Estimates from a network trained on simulations for known or invented materials

Formula	Method	Remark	ΔE_c (insulator relative to the semiconductor) [eV]
amorphous Al0.8Y0.2O1.5 on InGaAs2	ML-r²SCAN with hybrid band edges	a learned potential made the glass; this method failed a lab check	3.0
a-Sc0.6Nd0.4O1.5 gate dielectric on Ga2AsP	ML-r²SCAN with hybrid band edges	a learned potential made the glass; this method failed a lab check; 4f levels left out	1.6
a-Be0.8Ti0.2O1.03P0.11 gate dielectric on GaP	ML-r²SCAN with hybrid band edges	a learned potential made the glass; this method failed a lab check	1.2
a-Zr0.7Nb0.3O2.15 gate dielectric on Si	ML-r²SCAN with hybrid band edges	a learned potential made the glass; this method failed a lab check	0.6
a-Y2Ge2O7 gate dielectric on Si	ML-r²SCAN with hybrid band edges	a learned potential made the glass; this method failed a lab check	1.1
a-Hf0.8Al0.2O1.38N0.35 gate dielectric on GaN	ML-r²SCAN with hybrid band edges	a learned potential made the glass; this method failed a lab check	1.4
a-Y0.9Fe0.1O1.5 gate dielectric on GaN	ML-r²SCAN with hybrid band edges	a learned potential made the glass; this method failed a lab check	1.4
a-LaScO3 gate dielectric on 4H-SiC	ML-r²SCAN with hybrid band edges	a learned potential made the glass; this method failed a lab check	0.3